Estimates, from a fitted model

# ML-estimated Debye temperature θ_D [K]; ML-estimated total thermal conductivity [W m⁻¹ K⁻¹]; ML-estimated atomic volume [Å³]; ML-estimated hardness [GPa]; ML-estimated melting point [K]
LaVAsO: 310, 4.40, 17.70, 5.3, 2000
Mo6IrPt2: 370, 14.5, 15.22, 8.0, 2200
Zr3Ni4As4 [Pm, monoclinic]: 370, 3.63, 15.49, 6.3, 1700
Y1.99Tb0.01O3: 480, 10.9, 14.95, 8.3, 2700
Mg4Ir: 320, 26.5, 19.53, 3.80, 1200
AsGe2Ni3: 340, 19.3, 13.56, 4.56, 1100
BAgS2: 280, 1.51, 16.60, 3.70, 1000
PdMn5: 370, 13.9, 14.17, 4.42, 1400
Ni0.01Co0.99Sb3: 310, 9.4, 23.2, 5.3, 1100
CrBiPt: 190, 6.8, 20.4, 3.00, 1200
LuSiPd3: 260, 12.4, 16.01, 5.8, 1600
Mg(MnAl)6: 500, 10.5, 14.32, 6.3, 1400
ScPd3P: 260, 4.30, 15.10, 5.2, 1500
Ag3Mg2O6Sb: 360, 3.60, 12.86, 5.4, 1500
Ru0.9Au0.1: 460, 63, 14.01, 4.13, 2200
BaHf0.4Zr0.6S3: 290, 1.37, 24.5, 3.04, 1900
Hg3Ag1.99Te0.01 [P-3m1, trigonal]: 120, 37.7, 20.4, 1.14, 570
Ta5GaSn2: 280, 9.5, 18.09, 7.7, 2000
CsB2Cl7: 140, 0.80, 28.0, 0.77, 350
Ca4Sb7In8: 200, 2.07, 30.6, 2.22, 1000
LaS0.98O0.02: 280, 32.8, 24.6, 2.69, 2400
Gd0.7Ni0.3Bi: 170, 10.1, 26.6, 1.79, 1400
YFe2P2: 450, 12.3, 14.17, 6.1, 1800
Si2Ru: 600, 16.8, 13.81, 12.4, 1800